# A fitted model's guesses for known or invented materials

ML-DFT-r2SCAN predicts that CoGeTe2Pd3S (space group P4/mmm) has an electrical resistivity at 300 K of 48 μΩ cm. ML-DFT-r2SCAN gives Lu2Si3Zn (space group No. 191) an electrical resistivity at 300 K of 26 μΩ cm. ML-DFT-r2SCAN gives CaMg2Zn10 (space group No. 69) an electrical resistivity at 300 K of 12 μΩ cm. ML-DFT-r2SCAN gives HfNi8PZnZr (space group No. 81) an electrical resistivity at 300 K of 36 μΩ cm. ML-DFT-r2SCAN gives LuNi4Ru (space group No. 139) an electrical resistivity at 300 K of 24 μΩ cm. ML-DFT-r2SCAN predicts that Ni3PtZn4 (space group No. 123) has an electrical resistivity at 300 K of 5 μΩ cm. ML-DFT-r2SCAN gives CoFeSe3 (space group No. 29) an electrical resistivity at 300 K of 107 μΩ cm. ML-DFT-r2SCAN predicts that AlCr32Ni3 (space group No. 12) has an electrical resistivity at 300 K of 65 μΩ cm. ML-DFT-r2SCAN gives GeH2RhTb (space group No. 194) an electrical resistivity at 300 K of 30 μΩ cm. ML-PBEsol+SOC gives Co3Cu5S13Se (space group No. 14) an electrical resistivity at 300 K of 84 μΩ cm. ML-DFT-r2SCAN gives YCr3Ge4 (space group Imma) an electrical resistivity at 300 K of 118 μΩ cm. ML-DFT-r2SCAN predicts that Al3Cu2Y (space group No. 63) has an electrical resistivity at 300 K of 22 μΩ cm.